Estimated by a model fitted to DFT

We ran surrogate r2SCAN+rVV10 on the V (110)–rock salt-structured TaN (001) interface (remark: this method has passed no lab check, and failed one on pairs that react) and found that its work of separation W_sep is 3.94 J/m^2.

We ran surrogate r2SCAN+rVV10 on a film of hexagonal SrPd5 (0001) on orthorhombic CuTe (001) and found that its work of separation W_sep is 1.58 J/m^2.

We ran surrogate r2SCAN+rVV10 on a film of orthorhombic SrNbO3 (010) on TiO2 (100) [P42/mnm] (remark: this method failed a lab check: work of separation) and found that its work of separation W_sep is 1.6 J/m^2.

We ran surrogate r2SCAN+rVV10 on a film of hexagonal Tm (0001) on anti-ThCr2Si2-type La2BiO2 (101) and found that its work of separation W_sep is 2.33 J/m^2.